Properties predicted by machine learning for materials that may not exist:

* melt-quenched amorphous Al–Hf–Si–O (21.4 at.% Al, 9.6 at.% Hf, 5.9 at.% Si and 63.1 at.% O): ML-r2SCAN with HSE06's shift (remark: a learned potential made the glass; this method failed a lab check) estimated Tauc band gap 6.00 eV
* melt-quenched amorphous Si–Mg–La–Al–O–N (23.4 at.% Si, 6.6 at.% Mg, 5.5 at.% La, 3.5 at.% Al, 48.7 at.% O and 12.2 at.% N): ML-r2SCAN with HSE06's shift (remark: a learned potential made the glass; this method failed a lab check) estimated Tauc band gap 5.51 eV
* melt-quenched amorphous Te–K–Na–O (26.7 at.% Te, 9.6 at.% K, 3.6 at.% Na and 60.1 at.% O): ML-r2SCAN with HSE06's shift (remark: a learned potential made the glass; this method failed a lab check) estimated Tauc band gap 3.61 eV
* melt-quenched amorphous Al–Si–Sr–O (22.1 at.% Al, 11.3 at.% Si, 5.4 at.% Sr and 61.2 at.% O): ML-r2SCAN with HSE06's shift (remark: a learned potential made the glass; this method failed a lab check) estimated Tauc band gap 6.00 eV